A fitted model's guesses for materials that may not exist (not first-principles results).

(103) Al2HfAs2 surface in I4/mmm, no. 139 by ML-RPBE → RPBE adsorption energy of O -1.55 eV
(11-20) TlAgNa2Br6 surface in R-3, no. 148 by an ML model of the study of adsorption in HSE06 (starting from r²SCAN+rVV10's structures) → energy of adsorption of CO from the Heyd–Scuseria–Ernzerhof (HSE06) functional -0.10 eV
(100) TaHfGdO6 surface in Pna21, no. 33 by an ML model of the study of adsorption in HSE06 (starting from r²SCAN's structures) → H adsorption energy (HSE06) 0.81 eV
(001) Pd4YCaSi4 surface in P4mm, no. 99 by ML-r2SCAN → r²SCAN adsorption energy of N -1.31 eV
(201) ZnIr6N5 surface in Cmmm, no. 65 by ML-RPBE → RPBE adsorption energy of O 0.71 eV
ScMo6S8 in P1, (1-11) surface by ML-BEEF-vdW, on RPBE's structures → energy of adsorption Ead of hydrogen at the BEEF-vdW level 0.16 eV
(001) Sc8MgS4 surface in I4/m, no. 87 by ML-RPBE → RPBE adsorption energy of H -0.87 eV
(0001) PdBaSb surface in P-6m2, no. 187 by ML-BEEF-vdW, on RPBE's structures → energy of adsorption Ead of oxygen at the BEEF-vdW level -0.62 eV
(01-11) Co3Rh2Ge surface in P-3m1, no. 164 by an ML model of the study of adsorption in HSE06+D4 (starting from r²SCAN's structures) → E_ads(H) from HSE06+D4 -0.77 eV
(100) Ta4B3 surface in Pmmn, no. 59 by ML-RPBE → RPBE-calculated adsorption energy E_ads for CO -2.39 eV
(001) NiHgCu2Te4 surface in I-42m, no. 121 by ML-RPBE → RPBE adsorption energy of Cl 0.26 eV
(211) CuY2Ge2 surface in P4/mbm, no. 127 by an ML model of the study of adsorption in HSE06+D4 (starting from r²SCAN's structures) → E_ads of CO (HSE06+D4) -1.62 eV
WCuSi2 in P63/mmc, (11-24) surface by an ML model of the study of adsorption in HSE06 (starting from r²SCAN's structures) → energy of adsorption of OH from the Heyd–Scuseria–Ernzerhof (HSE06) functional -0.89 eV
calcium titanate (CaTiO3) in Pnma, no. 62, (010) facet by ML-RPBE → RPBE-calculated adsorption energy E_ads for OH 0.97 eV
CdNi2Ge12Pd15 in I4mm, (112) surface by an ML model of the study of adsorption in HSE06 (starting from r²SCAN's structures) → energy of adsorption of CO from the Heyd–Scuseria–Ernzerhof (HSE06) functional -1.28 eV
Sr2RuGaN in P4/mmm, (102) surface by an ML model of the study of adsorption in HSE06+D4 (starting from r²SCAN+rVV10's structures) → E_ads(S) from HSE06+D4 -2.70 eV
PrNi5 in P6/mmm, (11-21) surface by ML-BEEF-vdW, on RPBE's structures → energy of adsorption Ead of nitrogen at the BEEF-vdW level -0.79 eV
Ni2C in Pnnm, (101) surface by ML-r2SCAN → r²SCAN adsorption energy of H -0.46 eV
(31-1) ScY3C2 surface in C2/m, no. 12 by ML-RPBE → RPBE adsorption energy of N -2.49 eV
(100) GeIr2O6 surface in Pnnm, no. 58 by ML-RPBE → RPBE-calculated adsorption energy E_ads for CO -1.56 eV
(10-13) NiCo3 surface in P63/mmc, no. 194 by ML-RPBE → RPBE adsorption energy of H -0.42 eV
TiRh4Zn3 in P4/mmm, (111) surface by ML-RPBE → RPBE adsorption energy of H -0.52 eV
(130) Rh3Pt2Pd3In2La10 surface in Cm, no. 8 by ML-r2SCAN → DFT-r2SCAN OH adsorption energy -2.26 eV
(101) In2ZnY3 surface in P4/mmm, no. 123 by ML-r2SCAN → r²SCAN adsorption energy of H -0.90 eV